Formula & Space group & Functional & Result \\
\hline
monoclinic Co$_{4}$CaSr$_{3}$As$_{12}$ & C2/m & ML-r2SCAN meta-GGA & stiffness matrix element C$_{13}$ 46 GPa \\
MnSc(BO3)2 & P-1 & ML-r²SCAN+U & shear sound velocity 4.67 km s⁻¹ \\
tetragonal PdPuSi$_{3}$ & I4mm & ML-r2SCAN meta-GGA & root mean square (RMS) electron velocity on the Fermi surface 3.47 ×10⁵ m/s \\
tetragonal Rh$_{2}$Ru$_{4}$AgLuY$_{5}$ & P4/mmm & ML-r2SCAN meta-GGA & stiffness matrix element C$_{12}$ 75 GPa \\
rhombohedral Y$_{2}$Cu$_{10}$Si$_{2}$Ag$_{3}$Ge$_{3}$ & R3m & ML-r2SCAN meta-GGA & K 122 GPa \\
rhombohedral Al$_{16}$Sr$_{8}$B$_{33}$ & R$\bar{3}$m & ML-r2SCAN meta-GGA & negative ratio of transverse to axial strain 0.173 \\
Ge2TeSe & Pmc21 & ML-r²SCAN+D4 & magnetic moment per atom 0.000 μ_B/atom \\
Co$_{2}$Si(100) [Pnma] deposited on LaBO$_{3}$(101) [Pnma] & - & ML-r²SCAN+rVV10 & smallest cross-interface atomic separation 1.89 Å \\